Estimates from a network trained on simulations for real and hypothetical materials (not first-principles results).

We ran ML-r²SCAN on V3Co3Ga2 (space group Pn-3m) and found that its interband part of Im ε(ω) at a photon energy of 2 eV is 33.7.
When Y7Re7BiAs14 (space group P31m) is calculated with ML-r²SCAN, the interband part of Im ε(ω) at a photon energy of 2 eV is 14.3.
When V2Co2Pt (space group P4/mbm) is calculated with ML-r²SCAN, the interband part of Im ε(ω) at a photon energy of 2 eV is 41.6.
When Re4Mo2C3P3 (space group C2/c) is calculated with ML-r²SCAN, the interband part of Im ε(ω) at a photon energy of 2 eV is 22.7.